Surrogate-model predictions for real and hypothetical materials.

P-3m1 ThCu2P2(0001) on Pnma Ca2Si(001) by ML-r²SCAN+rVV10 with HSE06 band edges → conduction band discontinuity ΔEc (positive if higher in ThCu2P2) -0.63 eV